Estimated by a model fitted to DFT

o-HfO2 (Pca21), Sc substituting for Hf next to interstitial Be by ML-HSE06 → binding energy of the complex formed via Sc_Hf(0) + Be_i(+2) → Sc_Hf–Be_i(+2) 0.35 eV
monoclinic ZrO2, Te_O substitutional defect and Sc occupying one Zr site side by side by ML-HSE06 (remark: shallow levels aren't counted) → +1/-1 level relative to the VBM 2.23 eV
hexagonal La2O3 (P-3m1), complex of hafnium replacing a lanthanum atom and a Na_La substitution by ML-estimated HSE06 → binding energy (attraction positive) for Hf_La(0) + Na_La(-2) → Hf_La–Na_La(-2) 0.34 eV
low quartz (SiO2), Ca on the Si sublattice as a nearest neighbour of the Re-on-Si substitution by ML-HSE06 (remark: shallow levels aren't counted) → 0/-1 thermodynamic level below the CBM 4.39 eV
beta-Ga2O3 (C2/m), Sn on Ga's site next to Ta on Ga's site by ML-HSE06 → binding energy (positive if they attract) (Sn_Ga(+1) + Ta_Ga(0) → Sn_Ga–Ta_Ga(+1)) 0.04 eV
wurtzite ZnO, N on O's site next to interstitial Cl by ML-estimated HSE06 → energy released by the reaction N_O(+2) + Cl_i(+1) → N_O–Cl_i(+3) -0.11 eV
α-Al2O3, one Mo atom in place of a host Al atom with an interstitial Cu atom as its nearest neighbour by ML-predicted HSE06 → binding energy (positive if they attract) (Mo_Al(-2) + Cu_i(+1) → Mo_Al–Cu_i(-1)) 2.23 eV
2H-MoS2 (P63/mmc), O on S's site next to Zn on Mo's site by ML-predicted HSE06 (remark: shallow levels aren't counted) → energy of the -1/-2 transition above the valence band top 0.66 eV
zinc-blende GaSb (F-43m), Na_Ga-Zn_Ga complex by ML-HSE06 → neutral complex dissociation energy 0.21 eV
cubic Y2O3 (Ia-3), nearest-neighbor pair of Zr in place of one Y atom and Te in place of one O atom by ML-estimated HSE06 → binding energy of the neutral pair 0.81 eV
h-BN (P63/mmc), Li_B-Cl_i pair by ML-predicted HSE06 → reaction energy gain for Li_B(-1) + Cl_i(+1) → Li_B–Cl_i(0) 3.26 eV
diamond, nearest-neighbor pair of a carbon atom at an interstitial site and indium substituting for carbon by ML-predicted HSE06 (remark: shallow levels aren't counted) → thermodynamic 0/-1 level above the valence band 2.65 eV